1. iridium(111) (Fm-3m)/digallium pentatelluride (100) (I4/m) Schottky contact: ML-r²SCAN+rVV10 with HSE06 band edges (remark: this method failed a lab check) n-type barrier height 1.04 eV